Estimates for ideal, clean interfaces

Crystal & Functional & Work of separation W_sep [J m⁻²] \\
\hline
hcp Er(0001)/cubic CoSi(111) stack & ML-estimated r2SCAN+rVV10 & 4.29 \\
hexagonal Mo₂GaC(0001)/B2 NdCd(110) stack & ML-estimated r2SCAN+rVV10 & 3.32 \\